formula & symmetry & case & method & remark & IP [eV] \\
\hline
MgGaTiN3 & Cc & (110) surface & ML-r²SCAN & - & 5.08 \\
cubic SnTiSr2O6(311) slab & Fm-3m & - & ML-r²SCAN & - & 5.50 \\
tetragonal TlBe2CuTe4(102) slab & I-42m & - & ML-r2SCAN+rVV10 & - & 5.03 \\
BeZn2TeSe2 & Cmc21 & (100) surface & ML-r2SCAN+rVV10 & - & 5.96 \\
monoclinic Er2SiS5(100) slab & C2/m & - & ML-r2SCAN+rVV10 & 4f levels left out & 6.40 \\
Bi3AsTe3 & C2 & (101) surface & ML-r²SCAN & - & 4.89 \\
tetragonal InAlTe2(110) slab & I-42d & - & ML-r²SCAN & - & 5.06 \\
LaPaGe2O8 & I-4m2 & (105) surface & ML-r²SCAN & - & 6.54 \\
Tl2Ag2ThSe4 & C2/m & (111) surface & ML-r2SCAN+rVV10 & - & 4.85 \\
rhombohedral IrAl6Rb7S14(0001) slab & R-3 & - & ML-r²SCAN & - & 3.55 \\
MgWMoN4 & R3m & (01-18) surface & ML-r²SCAN & - & 3.85 \\
GaBNP & P3m1 & (10-10) surface & ML-r²SCAN & - & 5.20 \\
monoclinic MoMgCa2O6(010) slab & Cc & - & ML-r2SCAN+U & - & 6.41 \\
hexagonal AgSr2AsS(10-14) slab & P63/mmc & - & ML-r2SCAN+rVV10 & - & 3.28 \\
tetragonal SnAg2Cs2S4(001) slab & P42/mcm & - & ML-r²SCAN & - & 2.95 \\
monoclinic Zr4CaN6(100) slab & C2/m & - & ML-r²SCAN & - & 2.41 \\
NaCa3Mg3TaCl4O7 & P-1 & (001) surface & ML-r2SCAN+U+rVV10 & - & 6.91 \\
tetragonal WNiSr2O6(001) slab & I4/m & - & ML-r²SCAN & - & 4.36 \\
orthorhombic Fe2NiO4(001) slab & Imma & - & ML-r²SCAN & - & 6.03 \\
Ba2Fe6O11 & P-6 & (0001) surface & ML-r2SCAN+U+rVV10 & - & 3.92 \\
triclinic C12H12BrIO2(112) slab & P-1 & - & ML-r2SCAN+rVV10 & - & 5.68 \\
hexagonal CuLuO2(10-10) slab & P63/mmc & - & ML-r²SCAN & - & 4.85 \\
hexagonal Sc2Be9N8(10-10) slab & P63/mmc & - & ML-r²SCAN & - & 4.43 \\
GaCrO3 & C2/c & (11-1) surface & ML-r²SCAN & - & 5.79 \\
rhombohedral Y2Se3(0001) slab & R-3c & - & ML-r²SCAN & - & 7.14 \\
tetragonal Co2CdCl6(110) slab & P42/mnm & - & ML-r2SCAN+U & - & 7.30 \\
LuWN3 & R3c & (11-20) surface & ML-r²SCAN & - & 5.79 \\
monoclinic C6H15CdN9O3(201) slab & Cc & - & ML-r2SCAN+rVV10 & - & 6.34 \\
hexagonal MoN2H2(11-23) slab & P63/mmc & - & ML-r²SCAN & - & 3.65 \\
orthorhombic Lu2CaS4(102) slab & Pnma & - & ML-r²SCAN & - & 5.82 \\
monoclinic Ac2Si2O7(10-1) slab & P21/c & - & ML-r²SCAN & - & 5.82 \\
orthorhombic SnPtMgZrTiTe(010) slab & Pmm2 & - & ML-r²SCAN & - & 3.82 \\